Estimated by a model fitted to DFT

ML-estimated HSE predicts that the calcium–hafnium complex (Ca_La–Hf_La) in rhombohedral perovskite lanthanum aluminate has a binding energy Eb for Fermi level at the valence band maximum (positive = bound) of 0.15 eV.
estimated r²SCAN gives vacancy-mediated chlorine diffusion on the arsenic sublattice in gallium arsenide (-1 charge state) a migration barrier of 2.76 eV.